# Estimates from a network trained on simulations for known or invented materials (not simulated directly)

Calculations on CaY₂Se₄ (P2/m) with ML-r²SCAN+rVV10 (remark: without LO-TO splitting) yield a highest phonon wavenumber at q = 0 (without LO–TO splitting) of 236 cm^-1.